Estimates from a network trained on simulations for possibly hypothetical materials (not first-principles results).

[ML-r2SCAN shifted to the HSE06 gap] zinc metaborate (P21/c): ideal solar cell efficiency for a 0.5 μm thick absorber with direct absorption only = 0 %
[ML-r2SCAN shifted to the HSE06 gap] RuAsSe (P21/c): ideal solar cell efficiency for a 0.5 μm thick absorber with direct absorption only = 21 %
[ML-r2SCAN+rVV10 shifted to the HSE06 gap] RbNbMo2Se6 (P-62m): ideal solar cell efficiency for a 0.5 μm thick absorber with direct absorption only = 26 %
[ML-r2SCAN shifted to the HSE06 gap] PbMnNp2O8 (I-4m2): ideal solar cell efficiency for a 0.5 μm thick absorber with direct absorption only = 16 %
[ML-r2SCAN shifted to the HSE06 gap] C17H14O3 (Cmc21): ideal solar cell efficiency for a 0.5 μm thick absorber with direct absorption only = 0 %
[ML-r2SCAN shifted to the HSE06 gap] Mg2CdZn2S5 (P63/mmc): ideal solar cell efficiency for a 0.5 μm thick absorber with direct absorption only = 4 %
[ML-r2SCAN shifted to the HSE06 gap] LuSiO2N (Cmcm): ideal solar cell efficiency for a 0.5 μm thick absorber with direct absorption only = 0 %
[ML-r2SCAN+rVV10 shifted to the HSE06 gap] Y3Ag3TiS8 (C2/c): ideal solar cell efficiency for a 0.5 μm thick absorber with direct absorption only = 26 %